Estimated by a model fitted to DFT

We ran ML-predicted r2SCAN+rVV10 on Fm-3m ErSb(100) on I41/amd HfSiO4(101) (remark: this method failed a lab check: work of separation) and found that its work of separation is 1.04 J/m².
When the copper (110)/Si3Ge (112) [diamond structure (110)] interface is calculated with ML-predicted r2SCAN+rVV10 (remark: this method failed a lab check: work of separation), the work of separation is 2.77 J/m².
When the CoPt (100)/LaNi2 (100) interface is calculated with ML-predicted r2SCAN+rVV10, the work of separation is 3.74 J/m².
When rhodium (001)/YLF (101) is calculated with ML-predicted r2SCAN+rVV10 (remark: this method failed a lab check: a work of adhesion's change between two substrates), the work of separation is 0.63 J/m².
We ran ML-predicted r2SCAN+rVV10 on F-43m ZnS(110) on F-43m ScPdSb(100) and found that its work of separation is 0.81 J/m².
When the molybdenum digermanide (001)/technetium (0001) interface is calculated with ML-predicted r2SCAN+rVV10, the work of separation is 3.92 J/m².
We ran ML-predicted r2SCAN+rVV10 on the cobalt monoboride (210)/Ni3Sn4 (100) interface and found that its work of separation is 3.03 J/m².
We ran ML-predicted r2SCAN+rVV10 on the niobium arsenide (101)/copper monotelluride (001) interface and found that its work of separation is 0.97 J/m².
When P42/mnm SnO2(110) on Fm-3m K2PtCl6(110) is calculated with ML-predicted r2SCAN+rVV10, the work of separation is 0.42 J/m².
When the aluminum (111)/trinickel phosphide (101) interface is calculated with ML-predicted r2SCAN+rVV10, the work of separation is 3.29 J/m².
When Tl(0001) on PbWO4(001) (scheelite structure) is calculated with ML-predicted r2SCAN+rVV10 (remark: this method failed a lab check: a work of adhesion's change between two substrates), the work of separation is 0.51 J/m².
When the lanthanum chromite (001)/calcium fluoride (110) interface is calculated with ML-predicted r2SCAN+rVV10, the work of separation is 1.13 J/m².
We ran ML-predicted r2SCAN+rVV10 on the lanthanum indate (100)/BST50 (100) [perovskite (110)] interface and found that its work of separation is 2.49 J/m².
We ran ML-predicted r2SCAN+rVV10 on Pnma LaScO3(100) on Fm-3m HgF2(110) and found that its work of separation is 2.34 J/m².
When the tetragonal yttrium disilicide (001)/La2GeI2 (0001) interface is calculated with ML-predicted r2SCAN+rVV10 (remark: this method failed a lab check: work of separation), the work of separation is 0.34 J/m².
When Pm-3m NdCd(110) on I41/a BaMoO4(001) is calculated with ML-predicted r2SCAN+rVV10 (remark: this method failed a lab check: work of separation), the work of separation is 1.21 J/m².
When the cubic lanthanum (111)/barium fluoride (111) interface is calculated with ML-predicted r2SCAN+rVV10 (remark: this method failed a lab check: work of separation), the work of separation is 0.66 J/m².
We ran ML-predicted r2SCAN+rVV10 on the Hf5Ge3 (10-10)/yttrium scandate (100) interface (remark: this method failed a lab check: work of separation) and found that its work of separation is 2.49 J/m².
We ran ML-predicted r2SCAN+rVV10 on the rhodium silicide (100)/nickel (111) interface and found that its work of separation is 3.65 J/m².
We ran ML-predicted r2SCAN+rVV10 on vanadium (110)/tantalum carbide (001) (remark: this method has passed no lab check, and failed one on pairs that react) and found that its work of separation is 4.32 J/m².
We ran ML-predicted r2SCAN+rVV10 on the aluminum (100)/lithium (111) interface and found that its work of separation is 1.76 J/m².
When the SrNb4O6 (001)/yttrium sesquicarbide (100) interface is calculated with ML-predicted r2SCAN+rVV10, the work of separation is 1.77 J/m².
We ran ML-predicted r2SCAN+rVV10 on the iron (110)/silver subfluoride (10-10) interface and found that its work of separation is 2.17 J/m².
When the calcium (111)/Ni3Sn4 (001) interface is calculated with ML-predicted r2SCAN+rVV10, the work of separation is 1.87 J/m².
We ran ML-predicted r2SCAN+rVV10 on the BaNbO3 (111)/ThNi2 (10-11) interface and found that its work of separation is 2.68 J/m².
When the Y5Ge3 (10-10)/cobalt monosilicide (110) interface is calculated with ML-predicted r2SCAN+rVV10, the work of separation is 3.16 J/m².
We ran ML-predicted r2SCAN+rVV10 on Pt(111) on Ga2O3(0001) (corundum structure) (remark: this method failed a lab check: a work of adhesion's change between two substrates) and found that its work of separation is 1.23 J/m².
We ran ML-predicted r2SCAN+rVV10 on the Zr5Al3C (0001)/Nb2AlC (0001) interface and found that its work of separation is 4.4 J/m².
We ran ML-predicted r2SCAN+rVV10 on the titanium nitride (100)/CaZn2As2 (0001) interface (remark: this method failed a lab check: work of separation) and found that its work of separation is 0.9 J/m².
When the LaNi2 (100)/HfW2 (110) interface is calculated with ML-predicted r2SCAN+rVV10, the work of separation is 4.03 J/m².
When the AuSn (10-11)/ThRh3 (110) interface is calculated with ML-predicted r2SCAN+rVV10, the work of separation is 3.52 J/m².
We ran ML-predicted r2SCAN+rVV10 on the actinium (111)/trinickel diselenide (10-11) interface and found that its work of separation is 2.26 J/m².